Estimates, from a fitted model

For each compound: ML-estimated average volume per atom [Å³]; ML-estimated characteristic Debye temperature [kelvins]
K2Hf3Zn3SnF24: 14.21 298
Co2Hg2H2Se2O11: 12.43 263
RbC9AuO3F5: 14.24 193
Sr6Sb3PO3: 26.8 246
Pr4TeO9: 14.56 418
AsCl2: 28.2 155
Mg3SnO4F2 (Pnma, no. 62): 10.96 572
InFe3SiSeS: 16.40 299